Estimated by a model fitted to DFT

Task: estimate the ML-HSE06 result for Nb on Ti's site next to interstitial Cu in rutile TiO2 (space group P42/mnm).
Answer: neutral binding energy 0.17 eV

Q: What does ML-predicted HSE06 give for C on As's site next to Zr on B's site in zinc-blende BAs?
A: The binding energy (positive if they attract) (C_As(-1) + Zr_B(+1) → C_As–Zr_B(0)) is 1.2 eV.

Q: What does ML-estimated HSE06 give for Sn on Zn's site next to Zr on Zn's site in wurtzite ZnO (remark: shallow levels aren't counted)?
A: The transition level above valence band (+3/+2) is 1.64 eV.

Q: What does ML-HSE06 give for potassium on the zinc site paired with a Ta_Zn substitution in zinc-blende ZnTe (remark: shallow levels aren't counted)?
A: The location of ε(0/-1) above the valence band edge is 2 eV.

Q: What does surrogate HSE06 give for a nearest-neighbor pair of a K interstitial and Ca on the Hf site in monoclinic HfO2 (remark: shallow levels aren't counted)?
A: The ε(+1/-1) above the valence band maximum is 1.01 eV.

Task: estimate the ML-predicted HSE06 result for the S_O substitutional defect directly beside a single Cr interstitial in litharge-type SnO.
Answer: binding energy with pair and constituents neutral 0.11 eV

Task: estimate the ML-HSE06 result for one W atom in place of a host Al atom immediately neighbouring Li at an interstitial site in θ-Al2O3.
Answer: complex binding energy for total charge 0 1.19 eV

Task: estimate the ML-predicted HSE06 result for a nearest-neighbor pair of an O_i interstitial and a Be_i interstitial in tetragonal SrTiO3.
Answer: binding energy for Be_i(+2) + O_i(+1) → Be_i–O_i(+3) 0.01 eV

Task: estimate the surrogate HSE06 result for the nearest-neighbour pair of Re on the C sublattice and F at a site normally held by C in cubic diamond (C).
Answer: binding energy for E_F pinned at the valence band's top 0.12 eV

Q: What does estimated HSE06 give for Mg at a site normally held by Sn and F at an interstitial site on neighbouring sites in rutile SnO2?
A: The binding energy (positive if they attract) (Fermi level at mid-gap) is 0.5 eV.

Task: estimate the ML-predicted HSE06 result for interstitial Sn atoms, q = 0 in zinc-blende AlAs.
Answer: long-range migration barrier 1.16 eV

Task: estimate the estimated HSE06 result for a Sc_Ga substitution paired with interstitial Li in zinc-blende GaAs.
Answer: binding energy when E_F lies at the conduction band's bottom 0.07 eV

Task: estimate the ML-HSE06 result for S on the Si site next to interstitial H in 4H-SiC (remark: shallow levels aren't counted).
Answer: transition level above valence band (+1/0) 2.52 eV

Q: What does estimated HSE06 give for B on Zr's site next to Ti on Zr's site in Hf0.5Zr0.5O2 in hafnia's polar orthorhombic form, with Hf and Zr in alternate (001) planes (remark: shallow levels aren't counted)?
A: The transition level above valence band (-1/-2) is 4.01 eV.

Q: What does estimated hybrid DFT (HSE06) give for substitutional vanadium next to the vacancy in diamond cubic silicon (remark: shallow levels aren't counted)?
A: The trap level Et − Ev (1+/0) is 0.07 eV.

Task: estimate the ML-r2SCAN result for the 0 state of S in interstitial configuration in ZnSe (space group F-43m) (zinc-blende).
Answer: kinetic barrier to long-range diffusion 0.65 eV